ML-r2SCAN gives orthorhombic FrTm2H6 in No. 25 a transverse wave speed cT of 2.04 km s⁻¹. ML-r2SCAN predicts that trigonal MgZrTi2Al11Ir8 in No. 156 has a transverse wave speed cT of 2.86 km s⁻¹. ML-r2SCAN gives orthorhombic TiZn3Co2Ni3Au4 in No. 36 a transverse wave speed cT of 1.99 km s⁻¹. ML-r2SCAN predicts that monoclinic MnNb2Ni4IrPd4 in No. 12 has a transverse wave speed cT of 2.72 km s⁻¹.